Estimates from a network trained on simulations for real and hypothetical materials (not simulated directly)

crystal & symmetry & system & theory & result \\
\hline
monoclinic HfSn$_3$Os$_2$F$_{18}$ & P2/c, #13 & T = 300 K & ML-r2SCAN+rVV10 & lattice thermal conductivity κ$_l$ in the absence of isotopic disorder 0.78 W m⁻¹ K⁻¹ \\
rhombohedral PdMnF$_6$ & R$\bar{3}$, #148 & T = 300 K & ML-DFT (r2SCAN) & lattice thermal conductivity κ$_l$ in the absence of isotopic disorder 8.1 W m⁻¹ K⁻¹ \\
tetragonal CuIn$_3$S$_2$Te$_2$ & P$\bar{4}$m2, #115 & - & ML-r2SCAN+rVV10 & lattice contribution to the thermal conductivity at room temperature (directional average, single isotope per element, r2SCAN + BTE) 4.7 W m⁻¹ K⁻¹ \\
tetragonal Mg$_2$BeSi$_2$O$_7$ & P$\bar{4}$2$_1$m, #113 & T = 300 K & ML-DFT (r2SCAN) & lattice thermal conductivity κ$_l$ in the absence of isotopic disorder 8.4 W m⁻¹ K⁻¹ \\
tetragonal Ca$_2$InAg$_2$BiS$_6$ & I4/mmm, #139 & T = 300 K & ML-r2SCAN+rVV10 & lattice thermal conductivity κ$_l$ in the absence of isotopic disorder 1.28 W m⁻¹ K⁻¹ \\
monoclinic PSe$_2$F & C2/c, #15 & T = 300 K & ML-DFT (r2SCAN) & lattice thermal conductivity κ$_l$ in the absence of isotopic disorder 1.36 W m⁻¹ K⁻¹ \\
tetragonal ZnGa$_2$GeP$_4$ & I$\bar{4}$2m, #121 & temperature: 300 & ML-DFT (r2SCAN) & lattice contribution to the thermal conductivity at room temperature (directional average, single isotope per element, r2SCAN + BTE) 60 W m⁻¹ K⁻¹ \\
Ba2NbGePO8 & P43212 & at 300 K & ML-DFT (r2SCAN) & lattice thermal conductivity κ$_l$ in the absence of isotopic disorder 1.12 W m⁻¹ K⁻¹ \\
triclinic Na$_4$AlFe$_3$Mo$_4$O$_{20}$ & P$\bar{1}$, #2 & - & ML-DFT (r2SCAN) & lattice contribution to the thermal conductivity at room temperature (directional average, single isotope per element, r2SCAN + BTE) 1.21 W m⁻¹ K⁻¹ \\
K3Sc2AlTe6 & I4/mcm & - & ML-DFT (r2SCAN) & lattice contribution to the thermal conductivity at room temperature (directional average, single isotope per element, r2SCAN + BTE) 0.91 W m⁻¹ K⁻¹ \\
rhombohedral Sc$_2$PtAuSiSb & R3m, #160 & temperature: 300 & ML-DFT (r2SCAN) & lattice contribution to the thermal conductivity at room temperature (directional average, single isotope per element, r2SCAN + BTE) 7.1 W m⁻¹ K⁻¹ \\
monoclinic Ho$_3$AsP$_2$F$_{24}$ & P2$_1$/m, #11 & T = 300 K & ML-DFT (r2SCAN) & lattice thermal conductivity κ$_l$ in the absence of isotopic disorder 0.70 W m⁻¹ K⁻¹ \\
monoclinic Ba$_3$PbBiO$_6$ & P2$_1$, #4 & T = 300 K & ML-DFT (r2SCAN) & lattice thermal conductivity κ$_l$ in the absence of isotopic disorder 1.22 W m⁻¹ K⁻¹ \\
tetragonal Ca$_3$Zn$_{12}$HgTe$_{16}$ & P$\bar{4}$m2, #115 & T = 300 K & ML-r2SCAN+rVV10 & lattice thermal conductivity κ$_l$ in the absence of isotopic disorder 1.45 W m⁻¹ K⁻¹ \\
monoclinic copper(II) tantalate & Cc, #9 & T = 300 K & ML-DFT (r2SCAN) & lattice thermal conductivity κ$_l$ in the absence of isotopic disorder 5.1 W m⁻¹ K⁻¹ \\
tetragonal barium zinc fluoride & I4/mcm, #140 & T = 300 K & ML-DFT (r2SCAN) & lattice thermal conductivity κ$_l$ in the absence of isotopic disorder 1.42 W m⁻¹ K⁻¹ \\